Machine-learning estimates, not calculations

Task: estimate the ML-r²SCAN+rVV10 result for tetragonal W2B(001)/cubic LaN(100) (remark: this method failed a lab check: work of separation).
Answer: work of separation 3.45 J/m²

Q: What does ML-r²SCAN+rVV10 give for Ir(001) on PbF2(110) (fluorite structure) (remark: this method failed a lab check: a work of adhesion's change between two substrates)?
A: The work of separation is 0.83 J/m².

Task: estimate the ML-r²SCAN+rVV10 result for hexagonal Mg(0001)/NaCl-type LaBi(100).
Answer: work of separation 0.93 J/m²

Task: estimate the ML-r²SCAN+rVV10 result for SiO2(001) (I-42d)/cubic AgSbF6(100).
Answer: work of separation 1.25 J/m²

Task: estimate the ML-r²SCAN+rVV10 result for Fm-3m Au(111) on R-3m NiBr2(0001) (remark: this method failed a lab check: work of separation).
Answer: work of separation 0.46 J/m²

Q: What does ML-r²SCAN+rVV10 give for perovskite Ti3AlN(111)/orthorhombic RuSb2(010) (remark: this method failed a lab check: work of separation)?
A: The work of separation is 2.64 J/m².

Q: What does ML-r²SCAN+rVV10 give for I4/mcm Hf2Si(211) on P4mm PbTiO3(100) (remark: this method failed a lab check: work of separation)?
A: The work of separation is 2.19 J/m².

Q: What does ML-r²SCAN+rVV10 give for Co2Si-type Ni2Ge(100)/monoclinic Bi2In4S9(001) (remark: this method failed a lab check: work of separation)?
A: The work of separation is 1.33 J/m².

Q: What does ML-r²SCAN+rVV10 give for Fm-3m AcH2(110) on P42/nmc HfO2(001) (remark: this method failed a lab check: work of separation)?
A: The work of separation is 1.16 J/m².

Q: What does ML-r²SCAN+rVV10 give for Pm-3m MgAg(110) on Cmcm NbB(010)?
A: The work of separation is 2.76 J/m².

Task: estimate the ML-r²SCAN+rVV10 result for hexagonal NbSi2(0001)/rhombohedral Fe2O3(0001) (remark: this method failed a lab check: work of separation).
Answer: work of separation 2.07 J/m²

Q: What does ML-r²SCAN+rVV10 give for Fm-3m TaN(100) on Fm-3m Rb2SnCl6(100) (remark: this method failed a lab check: work of separation)?
A: The work of separation is 0.41 J/m².

Q: What does ML-r²SCAN+rVV10 give for face-centered cubic Pt(100)/NaCl-type KH(110) (remark: this method failed a lab check: work of separation)?
A: The work of separation is 2 J/m².

Q: What does ML-r²SCAN+rVV10 give for Fm-3m PaN(111) on R-3m KLaS2(10-14) (remark: this method failed a lab check: work of separation)?
A: The work of separation is 1.23 J/m².

Q: What does ML-r²SCAN+rVV10 give for P-3m1 SiTe2(0001) on F-43m BAs(111)A (remark: this method failed a lab check: work of separation)?
A: The work of separation is 1.19 J/m².

Task: estimate the ML-r²SCAN+rVV10 result for tetragonal MoB(001)/hexagonal SrP(10-10) (remark: this method failed a lab check: work of separation).
Answer: work of separation 2.16 J/m²

Q: What does ML-r²SCAN+rVV10 give for cubic BaSnO3(100)/perovskite KTaO3(100)?
A: The work of separation is 1.19 J/m².

Q: What does ML-r²SCAN+rVV10 give for tetragonal Zr2Ni(101)/trigonal SiTe2(0001)?
A: The work of separation is 3.03 J/m².

Task: estimate the ML-r²SCAN+rVV10 result for hexagonal Mg(0001)/cubic CdTe(111)B (remark: this method failed a lab check: work of separation).
Answer: work of separation 0.68 J/m²

Q: What does ML-r²SCAN+rVV10 give for TiSi2(010) (Cmcm)/orthorhombic CaTi2O4(001)?
A: The work of separation is 2.05 J/m².

Task: estimate the ML-r²SCAN+rVV10 result for orthorhombic Pt3Ge2(101)/hexagonal Si3N4(10-10) (remark: this method failed a lab check: work of separation).
Answer: work of separation 1.74 J/m²

Task: estimate the ML-r²SCAN+rVV10 result for orthorhombic Nb5B6(010)/B1 MgO(100) (remark: this method failed a lab check: work of separation).
Answer: work of separation 0.95 J/m²

Q: What does ML-r²SCAN+rVV10 give for rhombohedral NaNO3(10-14)/cubic CaSe(100)?
A: The work of separation is 0.34 J/m².

Task: estimate the ML-r²SCAN+rVV10 result for Fd-3m Co3O4(110) on Pnma LaLuO3(100).
Answer: work of separation 2.59 J/m²

Task: estimate the ML-r²SCAN+rVV10 result for Fm-3m PrH2(111) on R-3m Bi4Se3(0001).
Answer: work of separation 1.18 J/m²

Q: What does ML-r²SCAN+rVV10 give for Pm-3m YPt3(110) on P42/mnm RuIn3(101) (remark: this method failed a lab check: work of separation)?
A: The work of separation is 3.36 J/m².

Task: estimate the ML-r²SCAN+rVV10 result for β-Co(111)/face-centered cubic Pb(100).
Answer: work of separation 2.13 J/m²

Task: estimate the ML-r²SCAN+rVV10 result for TiAl3-type NbGa3(101)/cubic ZrRh3(100).
Answer: work of separation 4.25 J/m²

Task: estimate the ML-r²SCAN+rVV10 result for delafossite PtCoO2(0001)/hexagonal NiSb(10-10).
Answer: work of separation 3.8 J/m²

Task: estimate the ML-r²SCAN+rVV10 result for cubic FeSi(100)/orthorhombic Te2SO7(010).
Answer: work of separation 0.71 J/m²

Q: What does ML-r²SCAN+rVV10 give for P6/mmm TaB2(10-11) on P63/mmc PtSb(10-11)?
A: The work of separation is 2.42 J/m².

Q: What does ML-r²SCAN+rVV10 give for tetragonal Sn(110)/trigonal CaZn2As2(0001) (remark: this method failed a lab check: work of separation)?
A: The work of separation is 0.74 J/m².